Estimates for ideal, clean interfaces

compound  functional  remark  work of separation [J/m²]
NbRu (101)/Pd₅B₂ (100) junction  ML-r2SCAN+rVV10  -  3.86
Ni₃Sn₄ (100)/YRh₂ (100) junction  ML-r2SCAN+rVV10  -  3.51
V₅Si₃ (100)/AgBr (100) junction  ML-r2SCAN+rVV10  this method failed a lab check: work of separation  1.92
Fd-3m Si(111) on R-3 ScCl3(0001)  ML-r2SCAN+rVV10  -  0.25
Tl (101̄1)/AgScSe₂ (101̄0) junction  ML-r2SCAN+rVV10  this method failed a lab check: work of separation  0.63
hexagonal MoS₂ (0001)/WS₂ (0001) junction  ML-r2SCAN+rVV10  -  0.38
LaS (100)/YSi (010) junction  ML-r2SCAN+rVV10  -  0.95
RbAgO (110)/BaGeO₃ (001) junction  ML-r2SCAN+rVV10  -  0.53
MoP (101̄0)/HgCdO₂ (111̄) junction  ML-r2SCAN+rVV10  this method failed a lab check: work of separation  1.46
hexagonal MoS₂ (0001)/CuInTe₂ (103) junction  ML-r2SCAN+rVV10  -  0.19
LaMg (100)/Ca₄P₂O (001) junction  ML-r2SCAN+rVV10  this method failed a lab check: work of separation  0.94
Pnma NiSi(001) on P63/mmc Zr(10-10)  ML-r2SCAN+rVV10  -  5.4